monolayer SnS₂/Al(111) by ML-r2SCAN+rVV10 → work of adhesion W_adh for rigid separation 6.66 J m⁻²
monolayer Sb2Te3 on Nb(110) by ML-r2SCAN+rVV10 → work of adhesion W_adh for rigid separation 3.68 J m⁻²
monolayer GeSe/HfTe₂ by ML-r2SCAN+rVV10 → work of adhesion W_adh for rigid separation 0.31 J m⁻²
monolayer ZrSe3 on Ag(110) by ML-r2SCAN+rVV10 → work of adhesion W_adh for rigid separation 1.18 J m⁻²
monolayer ZrS₃/Td-MoTe₂ by ML-r2SCAN+rVV10 → work of adhesion W_adh for rigid separation 0.29 J m⁻²
monolayer α-In₂Se₃ (octahedral In down)/Sn(101) by ML-r2SCAN+rVV10 → work of adhesion W_adh for rigid separation 0.48 J m⁻²
monolayer PtS₂/Os(0001) by ML-r2SCAN+rVV10 → work of adhesion W_adh for rigid separation 1.91 J m⁻²
monolayer antimonene/Tl(101̄0) by ML-r2SCAN+rVV10 → work of adhesion W_adh for rigid separation 0.44 J m⁻²
monolayer arsenene/Sn(101) by ML-r2SCAN+rVV10 → work of adhesion W_adh for rigid separation 0.39 J m⁻²
monolayer WSSe (Se side down)/Ca₂N by ML-r2SCAN+rVV10 → work of adhesion W_adh for rigid separation 1.08 J m⁻²
monolayer GaTe/NbS₂ by ML-r2SCAN+rVV10 → work of adhesion W_adh for rigid separation 0.29 J m⁻²
monolayer Sb₂Te₃/VTe₂ by ML-r2SCAN+rVV10 → work of adhesion W_adh for rigid separation 0.27 J m⁻²
monolayer WSi₂N₄/AuIn₂(111) by ML-r2SCAN+rVV10 → work of adhesion W_adh for rigid separation 0.30 J m⁻²
monolayer InSe/Ag(110) by ML-r2SCAN+rVV10 → work of adhesion W_adh for rigid separation 0.62 J m⁻²
monolayer MoSSe (Se side down)/TiTe₂ by ML-r2SCAN+rVV10 → work of adhesion W_adh for rigid separation 0.28 J m⁻²
monolayer MoSi₂N₄/CuZn(110) by ML-r2SCAN+rVV10 → work of adhesion W_adh for rigid separation 0.36 J m⁻²